# Approximate values from a learned model for real and hypothetical materials

We ran an ML model of a learned potential on amorphous Si53Ta47 oxynitride with 7% N and found that its density is 4.51 g/cm³.